Formula; Symmetry; Method; Predicted VBM–CBM gap [eV]
NaSnP; No. 166; ML-r2SCAN+rVV10; 0.42